Surrogate-model predictions (not first-principles results).

antifluorite magnesium methanide, Si interstitial / an ML model of the study of a defect (r2SCAN, against HSE06's band edges) (remark: further charges may be stable) / defect formation energy E_f (E_F at midgap, most favorable chemical potentials) 4.15 eV
trititanium tetranitride (space group P31c), Al substitutional on Ti / an ML model of the study of a defect (r2SCAN, against HSE06's band edges, with one trapped carrier's self-interaction removed) (remark: further charges may be stable) / defect formation energy E_f (E_F at midgap, most favorable chemical potentials) 0.80 eV
CaTiTeO6 (space group P312), Br substitutional on O, defect formation energy minimized over growth conditions / ML-r2SCAN with HSE06 band edges (remark: further charges may be stable) / formation energy for E_F in the middle of the band gap 1.68 eV
Ga2Te2S (space group I4_1md), Te vacancy, defect formation energy minimized over growth conditions / ML-r2SCAN+rVV10 with HSE06 band edges (remark: further charges may be stable) / formation energy for E_F in the middle of the band gap 1.86 eV
Zr2N2Se (space group P6_3/mmc), P substitutional on Se, defect formation energy minimized over growth conditions / ML-r2SCAN with HSE06 band edges (remark: further charges may be stable) / formation energy for E_F in the middle of the band gap 0.56 eV
Ca3MgO4 (space group Cmmm), O vacancy, defect formation energy minimized over growth conditions / ML-r2SCAN with HSE06 band edges (remark: further charges may be stable) / formation energy for E_F in the middle of the band gap -0.05 eV
SnGe7Te8 (space group R3m), Ni interstitial / an ML model of the study of a defect (r2SCAN+rVV10, against HSE06's band edges) (remark: further charges may be stable) / defect formation energy E_f (E_F at midgap, most favorable chemical potentials) 1.24 eV
GaGeSiP (space group R3m), P antisite on the Si site, defect formation energy minimized over growth conditions / ML-r2SCAN with HSE06 band edges (remark: further charges may be stable) / formation energy for E_F in the middle of the band gap 0.72 eV
B4C (space group R-3m), Al on C's site, in the growth that favours it most / ML-r2SCAN with HSE06 band edges (remark: further charges may be stable) / formation energy for E_F in the middle of the band gap 0.45 eV
CuAlO2 (space group R-3m), Rh on Al's site, in the growth that favours it most / ML-r2SCAN with HSE06 band edges (remark: further charges may be stable) / formation energy for E_F in the middle of the band gap 0.73 eV
C13H10ClN3O3 (space group P-1), Li interstitial / an ML model of the study of a defect (r2SCAN, against HSE06's band edges) (remark: further charges may be stable) / defect formation energy E_f (E_F at midgap, most favorable chemical potentials) 0.91 eV
dicalcium silicide (space group Pnma), Li substitutional on Ca, defect formation energy minimized over growth conditions / ML-r2SCAN with HSE06 band edges (remark: further charges may be stable) / formation energy for E_F in the middle of the band gap 0.36 eV
Zn3Y2O6 (space group I4/mmm), F substitutional on O, defect formation energy minimized over growth conditions / ML-r2SCAN with HSE06 band edges (remark: further charges may be stable) / formation energy for E_F in the middle of the band gap -0.58 eV
As2S3 (space group P21/c), Ge on S's site, in the growth that favours it most / ML-r2SCAN+rVV10 with HSE06 band edges (remark: further charges may be stable) / formation energy for E_F in the middle of the band gap 1.79 eV
Ag2Zn3SiAs4 (space group P-1), As vacancy, defect formation energy minimized over growth conditions / ML-r2SCAN with HSE06 band edges (remark: further charges may be stable) / formation energy for E_F in the middle of the band gap 1.63 eV
AgSnSiP3 (space group Cm), H interstitial / an ML model of the study of a defect (r2SCAN, against HSE06's band edges) (remark: further charges may be stable) / defect formation energy E_f (E_F at midgap, most favorable chemical potentials) 1.42 eV
Ba2HfSiO6 (space group P4mm), Ba vacancy, defect formation energy minimized over growth conditions / ML-r2SCAN with HSE06 band edges (remark: further charges may be stable) / formation energy for E_F in the middle of the band gap 0.00 eV
Ba2LaSbO6 (space group R-3), N on O's site, in the growth that favours it most / ML-r2SCAN with HSE06 band edges (remark: further charges may be stable) / formation energy for E_F in the middle of the band gap 2.42 eV
InGa3As3P (space group Pmn2_1), Rh interstitial / an ML model of the study of a defect (r2SCAN+rVV10, against HSE06's band edges) (remark: further charges may be stable) / defect formation energy E_f (E_F at midgap, most favorable chemical potentials) 2.69 eV
Y3CuGeS7 (space group P6_3), Mg substitutional on Cu, defect formation energy minimized over growth conditions / ML-r2SCAN with HSE06 band edges (remark: further charges may be stable) / formation energy for E_F in the middle of the band gap 0.91 eV
calcium trisulfide (space group P-6m2), O substitutional on S, defect formation energy minimized over growth conditions / ML-r2SCAN with HSE06 band edges (remark: further charges may be stable) / formation energy for E_F in the middle of the band gap 1.09 eV
tellurium(IV) oxide (space group C2/c), I substitutional on Te, defect formation energy minimized over growth conditions / ML-r2SCAN+rVV10 with HSE06 band edges (remark: further charges may be stable) / formation energy for E_F in the middle of the band gap 1.68 eV
LiCuAl2S4 (space group I-4), Li vacancy, in the growth that favours it most / ML-r2SCAN with HSE06 band edges (remark: further charges may be stable) / formation energy for E_F in the middle of the band gap -0.32 eV
Mg3B2N4 (space group P4_2/n), H interstitial, defect formation energy minimized over growth conditions / ML-r2SCAN with HSE06 band edges (remark: further charges may be stable) / formation energy for E_F in the middle of the band gap 1.10 eV
magnesium heptaboride (space group Imma), K interstitial / an ML model of the study of a defect (r2SCAN, against HSE06's band edges) (remark: further charges may be stable) / defect formation energy E_f (E_F at midgap, most favorable chemical potentials) 6.52 eV
Ba6Li2Hg3S8O2 (space group Pmn21), La on Hg's site / an ML model of the study of a defect (r2SCAN, against HSE06's band edges) (remark: further charges may be stable) / defect formation energy E_f (E_F at midgap, most favorable chemical potentials) 1.32 eV
Bi2Pt4Se5S3Br3F3 (space group P3), N substitutional on Se / an ML model of the study of a defect (r2SCAN+rVV10, against HSE06's band edges) (remark: further charges may be stable) / defect formation energy E_f (E_F at midgap, most favorable chemical potentials) 3.39 eV
RbNa2BO3 (space group Pmmn), N substitutional on O, defect formation energy minimized over growth conditions / ML-r2SCAN with HSE06 band edges (remark: further charges may be stable) / formation energy for E_F in the middle of the band gap 1.45 eV
Mg2CdSeS2 (space group Cmc2_1), H interstitial / an ML model of the study of a defect (r2SCAN+rVV10, against HSE06's band edges) (remark: further charges may be stable) / defect formation energy E_f (E_F at midgap, most favorable chemical potentials) 1.64 eV
La6In11NbO28 (space group C2), interstitial In, defect formation energy minimized over growth conditions / ML-r2SCAN with HSE06 band edges (remark: further charges may be stable) / formation energy for E_F in the middle of the band gap 0.26 eV
Ca2Mn3O8 (space group R-3m), Ge on Mn's site, in the growth that favours it most / ML-r2SCAN with HSE06 band edges (remark: further charges may be stable) / formation energy for E_F in the middle of the band gap 0.42 eV
NaDySe2 (space group R-3m), N on Se's site, in the growth that favours it most / ML-r2SCAN+rVV10 with HSE06 band edges (remark: further charges may be stable) / formation energy for E_F in the middle of the band gap 1.10 eV